CdTiO₃ (space group R3̄, no. 148)
functional: ML-r2SCAN+rVV10
incompressibility: 177 GPa

TiPt(AsO₄)₂ (space group P2₁/m, no. 11), T = 300 K
functional: ML-r2SCAN
lattice thermal conductivity κ_pure of isotopically pure material: 5.7 W/(m·K)

bilayer AcTe2Se
functional: ML-r2SCAN+rVV10
remark: this method failed a lab check
reversible work of separation per unit interface area: 0.361 J/m²

Mg₂ZnMo₃O₁₂ (space group P2₁/c, no. 14)
functional: ML-PBEsol+U
static ε_r: 8.3

Ti20Mn3In9Ga6Mo2 (space group P4/mmm)
functional: ML-r2SCAN
plasma frequency: 1.91 eV

Ag3(NO3)2(N3) (space group Cmc21), Ag migration by the vacancy mechanism, charge: 1, path: the easiest
functional: ML-HSE06 on a learned potential's paths
migration energy ΔE_m: 0.29 eV

Ca₃O₂(O₂) (space group P1̄, no. 2), (001) surface
functional: ML-r2SCAN+U+rVV10
ionization potential (IP): 4.64 eV

Po₂Te (space group P3₁12, no. 151)
functional: ML-r2SCAN
G-modulus: 11.9 GPa

largely disordered HfPt/ZrO₂ stack
functional: ML-r2SCAN
remark: a learned potential made the glass
W_sep (unrelaxed): 4.46 J/m²

Ge₂₄Sb₄₁Se₃₅ glass
functional: ML-r2SCAN with HSE06's shift
remark: a learned potential made the glass; this method failed a lab check
predicted E_g (Tauc): 0.45 eV

Au2Ru2Sn (space group C2/c)
functional: ML-r2SCAN
predicted bandgap: 0.00 eV

Sn/Si₀.₁₂₅Ge₀.₈₇₅ heterostructure, (110) orientation, at the in-plane lattice constant of Si₀.₇₅Ge₀.₂₅
functional: ML-HSE06 + spin-orbit coupling
remark: this method failed a lab check
CBO (Si₀.₁₂₅Ge₀.₈₇₅ − Sn): 0.33 eV

β-Al₁.₂₅Ga₀.₇₅O₃/β-Al₀.₅Ga₁.₅O₃ heterostructure, (2̄01) orientation, at the in-plane lattice constant of β-AlGaO₃
functional: an ML model of a dielectric-dependent hybrid + spin-orbit coupling
remark: this method failed a lab check
CBO (β-Al₀.₅Ga₁.₅O₃ − β-Al₁.₂₅Ga₀.₇₅O₃): -0.73 eV

HfNiZn₂ (space group Amm2, no. 38)
functional: ML-r2SCAN
G-modulus: 47.7 GPa

tetragonal CaMoO₄(001) covered by fcc Cu(111)
functional: ML-r2SCAN+rVV10 with HSE06 band edges
remark: this method failed a lab check
electron barrier height: 0.53 eV

Bi₂Ge₃S₉ (space group P6₃/m, no. 176), scandium-on-bismuth substitution
functional: ML-r2SCAN with HSE06 band edges
remark: further charges may be stable
ε(+/0) − E_v: 0.19 eV

LiMn₂Al₈ (201̄) (space group Cm, no. 8)
functional: ML-RPBE
specific surface energy: 1.00 J/m²

Ta₂VIn₂SiC (space group C2/m, no. 12)
functional: ML-r2SCAN
G-modulus: 74 GPa

tetragonal WSi₂(101) grown on hexagonal InN(0001)A
functional: ML-r2SCAN+rVV10
remark: this method failed a lab check
work of separation (WoS): 2.93 J/m²

MgSc₃Ga₂SiGeN₈ (space group P2/m, no. 10)
functional: ML-r2SCAN
static ε_r: 19.9

monoclinic Y₂MoO₆(100) grown on anti-PbCl2-type Cs₂S(100)
functional: ML-r2SCAN+rVV10
remark: this method failed a lab check
work of separation (WoS): 0.70 J/m²

Ge₁₄S₈Sb₉Se₆₉ glass
functional: ML-r2SCAN+D3
remark: a learned potential made the glass
ΔE_form: -0.09 eV/atom

Ca₅VP₄ (space group P1, no. 1), vanadium vacancy, optimal growth conditions for forming the defect
functional: ML-r2SCAN with HSE06 band edges
remark: further charges may be stable
formation energy with the Fermi level at midgap: 1.32 eV

AlAs₀.₅P₀.₅/ZnS₀.₀₆₂₅Se₀.₉₃₇₅ heterostructure, (001) orientation, at the in-plane lattice constant of GaAs
functional: ML-HSE06 + spin-orbit coupling
remark: this method failed a lab check
VBO (AlAs₀.₅P₀.₅ − ZnS₀.₀₆₂₅Se₀.₉₃₇₅): 0.29 eV